Machine-learning estimates, not calculations

P21/c Pd7Se2(001) on I4/mmm TiH2(101) | ML-predicted r2SCAN+rVV10 | work of separation W_sep 2.16 J/m^2
Mg(0001) (P6_3/mmc)/Sc2Si2O7(110) (C2/m) | ML-predicted r2SCAN+rVV10 (remark: this method failed a lab check: work of separation) | work of separation W_sep 0.6 J/m^2
FeSn(10-10) (P6/mmm)/IrGe(101) (Pnma) | ML-predicted r2SCAN+rVV10 | work of separation W_sep 2.4 J/m^2
Pbam Ru5Si3(010) on Pbca HfO2(010) | ML-predicted r2SCAN+rVV10 (remark: this method failed a lab check: work of separation) | work of separation W_sep 1.87 J/m^2
TiAl(001) (P4/mmm)/V3Si(110) (Pm-3n) | ML-predicted r2SCAN+rVV10 | work of separation W_sep 4.43 J/m^2
Pt3Sn(111) on MoO3(100) (molybdite structure) | ML-predicted r2SCAN+rVV10 (remark: this method failed a lab check: a work of adhesion's change between two substrates) | work of separation W_sep 0.72 J/m^2
P-62m TaN(10-11) on Pm-3m TmTl(110) | ML-predicted r2SCAN+rVV10 | work of separation W_sep 2.62 J/m^2
W(100) (Pm-3n)/ZrO2(001) (P4_2/nmc) | ML-predicted r2SCAN+rVV10 (remark: this method failed a lab check: work of separation) | work of separation W_sep 2.78 J/m^2
P-6m2 MoP(10-10) on C2/m Nb6C5(110) | ML-predicted r2SCAN+rVV10 | work of separation W_sep 2.81 J/m^2
interface between Ce(111) and Li2SiO3(100) | ML-predicted r2SCAN+rVV10 (remark: this method failed a lab check: a work of adhesion's change between two substrates) | work of separation W_sep 0.96 J/m^2
LuIr2(100) (Fd-3m)/Nb3Ge(100) (Pm-3n) | ML-predicted r2SCAN+rVV10 | work of separation W_sep 5.27 J/m^2
P-6m2 WN(0001) on Fm-3m TbAs(100) | ML-predicted r2SCAN+rVV10 | work of separation W_sep 3.05 J/m^2
Fm-3m CaO(100) on I41/a SrAu2O4(110) | ML-predicted r2SCAN+rVV10 | work of separation W_sep 1.32 J/m^2
Ta2B(001) (I4/mcm)/SrO(100) (Fm-3m) | ML-predicted r2SCAN+rVV10 (remark: this method failed a lab check: work of separation) | work of separation W_sep 1.24 J/m^2
TiSi2(010) (Cmcm)/ScRh3(100) (Pm-3m) | ML-predicted r2SCAN+rVV10 | work of separation W_sep 5.39 J/m^2
LaPb3(110) (Pm-3m)/LaSn3(110) (Pm-3m) | ML-predicted r2SCAN+rVV10 | work of separation W_sep 1.73 J/m^2